Formula  Space group  Case  Functional  Surface energy [J/m²]
Fe4GePo  Cm  (40-1) surface  ML-r²SCAN  0.65
GdSc4Fe5  P4/m  (101) surface plane  ML-r²SCAN  1.32